All results below come from a machine-learned surrogate that estimates what the named method would give; none is a calculation or measurement. Some random noise has been added.

Going by ML-estimated DFT-HSE06, the binding energy of the complex for neutral pair from neutral constituents (energy released on pairing) for Fe on Al's site next to Se on O's site in α-Al2O3 (R-3c) should be about 1.4 eV.
With ML-estimated DFT-HSE06, the complex binding energy for neutral pair from neutral constituents (> 0 is attractive) for a Ge–P defect pair (Ge_Zn–P_O) in wurtzite ZnO (P6_3mc) is 2.17 eV.
In ML-estimated DFT-HSE06, the pairing energy (neutral pair from neutral constituents, positive if bound) associated with the Pt–Cl complex (Pt_Ga–Cl_As) in CuAu-type In₀.₅Ga₀.₅As (atomically ordered alloy) is about 0.6 eV.
The ML-estimated DFT-HSE06 number for the E_bind for neutral pair from neutral constituents (energy cost of separating the pair) of a pair made of an Y-for-W substitution and an Al interstitial defect in tungstenite (WS₂) (P6₃/mmc) is 1.8 eV.
Using ML-estimated DFT-HSE06, we find that the binding energy (positive if they attract) (between neutral defects) for interstitial Mo next to interstitial Sc in alpha-SnO (P4/nmm) is about 0.8 eV.
Within ML-estimated DFT-HSE06, the binding energy (positive if they attract) (between neutral defects) for the Co(i)–Ti(i) center in cubic calcium difluoride comes to about 0.7 eV.
What does ML-estimated DFT-HSE06 give for the pairing energy (neutral defects, > 0 is attractive) of a Co–Pd defect pair (Co_{i}–Pd_{Ga}) in cubic GaAs? about 0.9 eV.
